According to ML-r2SCAN+rVV10 with HSE06 band edges, Zr on Ga's site in Cu2GaBS4 [I-4] (remark: further charges may be stable) has a (0/+) CTL above the VBM of 1.6 eV.
At the ML-HSE06 hybrid DFT level, W replacing Ta in Ta₂SrO₆ [P2₁/c] (remark: further charges may be stable) shows a (0/+) CTL above the VBM of 3.8 eV.
According to ML-r2SCAN with HSE06 band edges, As replacing Si in Si₂₃CSe₄₈ [C2] (remark: further charges may be stable) has a (0/+) CTL above the VBM of 0.9 eV.
According to ML-r2SCAN+rVV10 with HSE06 band edges, Cr replacing Na in Na₄As₄Ir₃PtS₈ [P1̄] (remark: further charges may be stable) has a (0/+) CTL above the VBM of 1.1 eV.